Estimates for ideal, clean interfaces

crystal & method & remark & ideal work of separation [J m⁻²] \\
\hline
Sr(001) coating on MoB(110) (α-MoB structure) & ML-predicted r²SCAN+rVV10 & this method has passed no lab check, and failed one on pairs that react & 1.9 \\
tetragonal TaP(001)/pyrite-type PdSb$_2$(100) & ML-predicted r²SCAN+rVV10 & - & 3.2 \\
Pnma Ir2Si(010) on P-43m Cu3TaSe4(100) & ML-predicted r²SCAN+rVV10 & this method failed a lab check: work of separation & 1.3 \\
Fm-3m Co2MnSi(110) on Pnma CaZrO3(001) & ML-predicted r²SCAN+rVV10 & this method failed a lab check: work of separation & 1.5 \\
cubic ZrIr$_3$(110)/columbite MgNb$_2$O$_6$(100) & ML-predicted r²SCAN+rVV10 & this method failed a lab check: work of separation & 1.9 \\
rhombohedral BaTiF$_6$(11$\bar{2}$0)/zircon-type TbVO$_4$(100) & ML-predicted r²SCAN+rVV10 & - & 0.5 \\
Ba(110) coating on CaTiO$_3$(100) (orthorhombic perovskite structure) & ML-predicted r²SCAN+rVV10 & this method failed a lab check: a work of adhesion's change between two substrates & 1 \\
CsCl-type NdCd(110)/hexagonal LaZn$_5$(0001) & ML-predicted r²SCAN+rVV10 & - & 2.3 \\
cubic LaB$_6$(111)/bcc Na(111) & ML-predicted r²SCAN+rVV10 & - & 1.1 \\
P-3m1 NiTe2(0001) on P-3m1 La2O3(0001) & ML-predicted r²SCAN+rVV10 & this method failed a lab check: work of separation & 0.5 \\
tetragonal WO$_3$(001)/orthorhombic perovskite NaMgF$_3$(010) & ML-predicted r²SCAN+rVV10 & - & 0.4 \\
B2 TiRe(100)/cubic SiC$_2$N$_4$(100) & ML-predicted r²SCAN+rVV10 & this method failed a lab check: work of separation & 2.2 \\
defect chalcopyrite ZnIn$_2$Se$_4$(100)/tetragonal MgSiAs$_2$(001) & ML-predicted r²SCAN+rVV10 & - & 1 \\
hexagonal LiPd(10$\bar{1}$0)/rhombohedral RbTmO$_2$(10$\bar{1}$4) & ML-predicted r²SCAN+rVV10 & this method failed a lab check: work of separation & 1 \\
cubic BaNbO$_3$(100)/hexagonal LaSeF(10$\bar{1}$4) & ML-predicted r²SCAN+rVV10 & this method failed a lab check: work of separation & 1.2 \\
RbLaS2(0001) grown on CaMg2Bi2(0001) & ML-predicted r²SCAN+rVV10 & - & 0.2 \\